Estimates, from a fitted model

Columns: ML-estimated coefficient of linear thermal expansion [10⁻⁶/K]; ML-estimated characteristic Debye temperature [kelvin]; ML-estimated volume per atom [Å³/atom]; ML-estimated Hill shear modulus [GPa]
Ti2N2O [Cmc21] is 6.2 575 12.22 70
Cl3H2K is 41 218 22.3 6.6
InAl2Te3 is 17 180 30.1 15
ErCrIrSe6 is 11 225 21.2 32
Co0.4Rh1.6 [Pm-3m] is 10 452 13.37 130
HfRu2 is 8 311 16.01 75
EuCa2P2 is 14 313 27.2 31
Fe2NiP is 12 431 11.37 74